Crystal	Symmetry	Functional	Constant-volume specific heat capacity at 298 K [J g⁻¹ K⁻¹]
ordered MgSe0.6S0.4	P63/mmc	ML-r2SCAN+rVV10	0.544
Zr(SO4)2	R3	ML-DFT-r2SCAN	0.614
Cs3Y2F9	R-3c	ML-r2SCAN+rVV10	0.420
Zr2Ti2MnNi3	P21/m	ML-DFT-r2SCAN	0.365
YGe3	I4/mmm	ML-DFT-r2SCAN	0.314
MgGa2Se2O2	R-3m	ML-r2SCAN+rVV10	0.424
Ag2PtSiO5	P4/nmm	ML-DFT-r2SCAN	0.322
CsNb2CdMo4N3O23	R3	ML-DFT-r2SCAN	0.489
Ca7Cu3Pd2Au2	Cmcm	ML-DFT-r2SCAN	0.314
Mg6Ti3Co7	C222	ML-DFT-r2SCAN	0.520
Sr3ZrBe10Te8Se7	P-1	ML-r2SCAN+rVV10	0.311
K2NaP	P63/mmc	ML-r2SCAN+rVV10	0.714
SrCa11	I-4m2	ML-DFT-r2SCAN	0.561
RbNiF3	P63/mmc	ML-r2SCAN+U	0.550
CdS2O7	P-1	ML-DFT-r2SCAN	0.553
SrCu2H6	P-31m	ML-r2SCAN+U	0.544